A fitted model's guesses for materials that may not exist (not simulated directly):

[ML-r2SCAN+rVV10 with HSE06 band edges] enargite-type Cu3PSe4(010) on top of cubic GaSb(110), lattice match 2: valence offset (film less substrate) = -0.49 eV
[ML-r2SCAN+rVV10 with HSE06 band edges] tetragonal BaSrTi2O6(100) [perovskite (110)] on top of monoclinic SrAl4O7(001): valence offset (film less substrate) = 0.26 eV